Estimates for ideal, clean interfaces

Fm-3m LaMg3(100)/P-42_1c Pd4Se(001); ML-predicted r²SCAN+rVV10; work of separation (WoS) 4.1 J m-2
Pmmn Cu3Sn(001)/P4/mmm TiAl(001); ML-predicted r²SCAN+rVV10; work of separation (WoS) 3.6 J m-2
I4/m CsAgO(110)/P-3m1 Hf2N2S(0001); ML-predicted r²SCAN+rVV10; work of separation (WoS) 0.4 J m-2
P2_13 PdGa(110)/I4/mcm Nb5Si3(100); ML-predicted r²SCAN+rVV10; work of separation (WoS) 3.4 J m-2